Q: What does ML-r2SCAN+rVV10 with HSE06 band edges give for Fe(110)/BaO(001)?
A: The Schottky barrier Φn is 0.68 eV.

Task: estimate the ML-r2SCAN+rVV10 result for amorphous 37B2O3–49.3CaO–13.7SiO2 (mol%) (remark: a learned potential made the glass).
Answer: density 2.58 g/cm³

Q: What does ML-r²SCAN give for a single silver impurity atom in lanthanum metal (No. 194)?
A: The dissolution energy from the elemental solute is -0.03 eV.

Task: estimate the ML model of a learned potential result for amorphous S90Sc9Al1 oxide.
Answer: density 2.91 g/cm³

Task: estimate the ML-r2SCAN+rVV10 result for the (100) surface of Mg2AsF (I41/amd).
Answer: γ_surf 0.73 J m-2

Task: estimate the ML-r2SCAN+rVV10 result for Li9MgIrPt7In6 (No. 3).
Answer: rigidity modulus 38.6 GPa

Task: estimate the ML-HSE result for Ca5Pb3Zr8O24 (calcium lead zirconium oxide) (No. 146).
Answer: ε_inf 4.36

Task: estimate the ML-r²SCAN result for Mo3B3O (No. 63).
Answer: heat of formation -0.71 eV atom⁻¹